Surrogate-model predictions

| Formula | Space group | System | Method | Result |
|---|---|---|---|---|
| bixbyite In2O3 | - | Ba atom at an interstitial site in the +2 charge state | ML-predicted r2SCAN | migration barrier 2.06 eV |
| BAs | F-43m | Ti_B bound to a nearest-neighbour B vacancy carrying total charge -2, zinc-blende | ML-r2SCAN | long-range migration barrier 3.65 eV |
| InP | F-43m | migration of interstitial aluminum, zinc-blende, charge +3 | estimated r2SCAN | migration barrier 1.45 eV |
| HfO2 | - | interstitial Mn atoms in the +2 charge state, polar orthorhombic | ML-estimated r2SCAN | rate-limiting migration barrier 2.83 eV |
| ZrO2 | P21/c | Ge migration by the interstitial mechanism, monoclinic, charge -2 | ML-predicted HSE06 | migration energy 1.85 eV |
| Al2O3 | C2/m | Co migration by the interstitial mechanism, θ-phase, charge +3 | ML-predicted r2SCAN | activation energy for migration 1.33 eV |
| GeO2 | P3121 | I migration by the interstitial mechanism, α-quartz, charge +3 | estimated HSE06 | diffusion barrier 1.19 eV |
| AlN | P63mc | strontium migration by the vacancy mechanism, wurtzite, on Al's site, paired with a vacancy of Al, charge -4 | surrogate r2SCAN | migration barrier 2.87 eV |
| diamond | - | Mg_C with a neighbouring V_C with charge +2 | surrogate HSE06 | migration barrier 7.45 eV |
| hafnon, HfSiO4 | - | Mn interstitial [0] | ML-estimated r2SCAN | migration energy 0.63 eV |
| rock-salt ZrN | - | vacancy-mediated Ge_Zr (V_Zr partner) | ML-predicted r2SCAN | energy barrier for diffusion (excluding formation) 3.5 eV |
| rhombohedral LaAlO3 | - | interstitial Mo atom carrying total charge +3 | surrogate r2SCAN | migration barrier 2.41 eV |
| TiSi2 | Fddd | Se migration by the vacancy mechanism, C54, on Si's site, paired with a vacancy of Si | ML-estimated r2SCAN | migration barrier 0.97 eV |
| BN | - | vacancy-assisted Nb on B sites (with V_B), q = -1, zinc-blende | ML-estimated r2SCAN | migration barrier 3.86 eV |
| SiO2 | - | substitutional F on the O sublattice diffusing with a O vacancy in charge state +3, α-quartz | ML-estimated r2SCAN | migration barrier 3.4 eV |
| wurtzite BeO | - | interstitial vanadium diffusion, charge state +1 | estimated HSE | migration barrier 1.48 eV |
| ZrSiO4 | I41/amd | As_O bound to a nearest-neighbour O vacancy carrying total charge +1, zircon-type | surrogate HSE06 | diffusion barrier 2.73 eV |
| ZnS | F-43m | vanadium migration by the interstitial mechanism, zinc-blende, charge +1 | ML-DFT-r2SCAN | migration barrier 0.99 eV |
| Ga2O3 | - | P_O–V_O complex in the +1 charge state, β-phase | surrogate HSE06 | migration barrier 2.46 eV |
| bixbyite Sc2O3 | - | vacancy-mediated Hf_Sc (V_Sc partner) carrying total charge -2 | ML-predicted r2SCAN | energy barrier for diffusion (excluding formation) 3.17 eV |
| GaP | F-43m | interstitial Bi diffusion, zinc-blende, charge +2 | ML-estimated HSE06 | activation energy for migration 1.48 eV |
| rutile TiO2 | - | F_O bound to a nearest-neighbour O vacancy with charge +1 | estimated r2SCAN | activation energy for migration 1.7 eV |
| Ge | - | diffusing C interstitials carrying total charge -1, diamond-cubic | estimated r2SCAN | hopping barrier for long-range diffusion 0.48 eV |
| GaAs | - | diffusing W interstitials [+4], zinc-blende | ML-estimated r2SCAN | long-range migration barrier 1.75 eV |
| HfZrO4 | Pc | As migration by the interstitial mechanism, ordered ferroelectric, charge +3 | estimated r2SCAN | kinetic barrier to long-range diffusion 1.98 eV |
| YOF | R-3m | Zr migration by the interstitial mechanism, rhombohedral, charge +1 | estimated HSE06 | kinetic barrier to long-range diffusion 1.87 eV |
| ZnTe | F-43m | Te-site S with an adjacent Te vacancy in charge state 0, zinc-blende | ML-r2SCAN | migration energy 1.95 eV |
| SiGe | F-43m | interstitial Ba atom [+2], ordered zinc-blende | ML-predicted HSE06 | activation energy for migration 1.53 eV |
| Cu2O | - | interstitial Si carrying total charge +4, cuprite | ML-r2SCAN | migration enthalpy 0.97 eV |
| 3C-SiC | - | substitutional As on the C sublattice diffusing with a C vacancy [0] | ML-estimated HSE06 | activation energy for migration 4.79 eV |
| wurtzite GaN | - | Re_int carrying total charge +2 | estimated r2SCAN | hopping barrier for long-range diffusion 1.35 eV |
| LiTaO3 | - | mobile interstitial Sn carrying total charge +2, rhombohedral | ML-r2SCAN | activation energy for migration 1.64 eV |